1. amorphous La46Si43Ta11 oxide: ML-r2SCAN (remark: a learned potential made the glass) ΔE_form -3.34 eV per atom